Surrogate-model predictions

## LaGa2 (0001) deposited on Al (100)
surrogate r2SCAN+rVV10 results
work of separation: 2.15 J/m²

## TbHg (110) deposited on Ga (111)
surrogate r2SCAN+rVV10 results
work of separation: 2.05 J/m²

## rhombohedral Ga2O3 (0001) deposited on IrF3 (0001)
surrogate r2SCAN+rVV10 results
work of separation: 2.74 J/m²

## Pmmn TaNi3(001) on P4/nmm ZrSiS(001)
surrogate r2SCAN+rVV10 results
work of separation: 1.98 J/m²

## ThSe (100) deposited on HoMg (100)
surrogate r2SCAN+rVV10 results
work of separation: 1.41 J/m²

## Nb-terminated Nb2AlC (0001) (211 MAX structure) with a Pt (111) overlayer
surrogate r2SCAN+rVV10 results
remark: this method has passed no lab check, and failed one on pairs that react
work of separation: 6.05 J/m²

## TaN (10-10) [P-6m2] deposited on YB6 (111)
surrogate r2SCAN+rVV10 results
work of separation: 1.71 J/m²

## YGe (010) deposited on TiO (20-1)
surrogate r2SCAN+rVV10 results
work of separation: 2.43 J/m²

## YMg (100) deposited on Ti3Ge (110)
surrogate r2SCAN+rVV10 results
work of separation: 2.36 J/m²

## TaRu (111) deposited on CrO2 (101)
surrogate r2SCAN+rVV10 results
work of separation: 3.7 J/m²

## TiN(001) on VSi2(11−21) (C40 structure)
surrogate r2SCAN+rVV10 results
remark: this method has passed no lab check, and failed one on pairs that react
work of separation: 1.95 J/m²

## ZrTe (11-20) deposited on Ru (10-11)
surrogate r2SCAN+rVV10 results
work of separation: 3.3 J/m²

## Fm-3m Au(111) on Fm-3m NaBr(100)
surrogate r2SCAN+rVV10 results
remark: this method failed a lab check: work of separation
work of separation: 0.44 J/m²

## Ti2GaN (0001) deposited on NbSe2 (0001)
surrogate r2SCAN+rVV10 results
work of separation: 3.09 J/m²

## CoGa3 (111) deposited on GaSb (111)B
surrogate r2SCAN+rVV10 results
remark: this method failed a lab check: work of separation
work of separation: 1.51 J/m²

## Re(0001) on C(110) (diamond structure)
surrogate r2SCAN+rVV10 results
remark: this method failed its lab check
work of separation: 5.39 J/m²

## Hf (10-10) deposited on Ti2C (111)
surrogate r2SCAN+rVV10 results
work of separation: 4.41 J/m²

## TaB (001) deposited on ZnTiO3 (0001)
surrogate r2SCAN+rVV10 results
remark: this method failed a lab check: work of separation
work of separation: 2.35 J/m²

## TaNi3 (001) deposited on Ta2C (01-11)
surrogate r2SCAN+rVV10 results
work of separation: 4.13 J/m²

## P4/mcc TaTe4(100) on P4/mmm BaNb4O6(001)
surrogate r2SCAN+rVV10 results
work of separation: 0.84 J/m²

## ScAl3 (100) deposited on CaNb2O4 (100)
surrogate r2SCAN+rVV10 results
remark: this method failed a lab check: work of separation
work of separation: 1.48 J/m²

## TmMg (100) deposited on BeAl2O4 (100)
surrogate r2SCAN+rVV10 results
remark: this method failed a lab check: work of separation
work of separation: 2.26 J/m²

## ThRh3 (100) deposited on ScGe2 (010)
surrogate r2SCAN+rVV10 results
work of separation: 4.39 J/m²

## V3B2 (100) deposited on Pd (100)
surrogate r2SCAN+rVV10 results
work of separation: 5.09 J/m²

## Pnma GeSe(100) on P-3m1 Nd2O3(0001)
surrogate r2SCAN+rVV10 results
work of separation: 0.42 J/m²

## F-43m GaN(111)B on P63/mmc Al5C3N(0001)
surrogate r2SCAN+rVV10 results
work of separation: 2.17 J/m²

## Fe2B (001) deposited on BaMoO3 (100)
surrogate r2SCAN+rVV10 results
work of separation: 2.9 J/m²

## TaNi2 (112) deposited on DyH2 (111)
surrogate r2SCAN+rVV10 results
work of separation: 2.73 J/m²

## RuO2 (110) (rutile structure) with a Sr (111) overlayer
surrogate r2SCAN+rVV10 results
remark: this method has passed no lab check, and failed one on pairs that react
work of separation: 3.36 J/m²

## TiAl-terminated Ti3AlN (001) (antiperovskite structure) with an Ag (001) overlayer
surrogate r2SCAN+rVV10 results
remark: this method has passed no lab check, and failed one on pairs that react
work of separation: 2.32 J/m²

## Imm2 SrSi6N8(110) on C2/c Lu2SiO5(20-1)
surrogate r2SCAN+rVV10 results
work of separation: 2.31 J/m²

## Ce(001) on B-ended ReB2(0001) (rhenium diboride structure)
surrogate r2SCAN+rVV10 results
remark: this method has passed no lab check, and failed one on pairs that react
work of separation: 3.79 J/m²